Machine-learning estimates, not calculations

Q: What does ML-predicted r2SCAN+rVV10 give for a β-BeO2H2(001)/rhombohedral RbNdSe2(10-14) junction?
A: The W_sep is 0.7 J/m^2.

Task: estimate the ML-predicted r2SCAN+rVV10 result for Fm-3m Au(100) on I-42m Cu2ZnGeS4(110) (remark: this method failed a lab check: work of separation).
Answer: W_sep 1 J/m^2

Task: estimate the ML-predicted r2SCAN+rVV10 result for a tetragonal NbP(103)/AuCu3-type TmIn3(100) junction.
Answer: W_sep 2.1 J/m^2

Task: estimate the ML-predicted r2SCAN+rVV10 result for a cubic SnTe(100)/tetragonal CuAlS2(110) junction.
Answer: W_sep 0.5 J/m^2